Calculated results with some random noise added

{"formula": "polar orthorhombic HfO2", "case": "nearest-neighbor pair of N at an O site and substitutional F on the O sublattice", "xc": "approximate HSE06", "+2/+1 charge-state transition energy above the VBM [eV]": 2.03}
{"formula": "hafnon, HfSiO4", "case": "O monovacancy immediately neighbouring an empty O lattice site", "xc": "approximate HSE06", "thermodynamic charge transition level (0/-2) from the valence band [eV]": 6.14}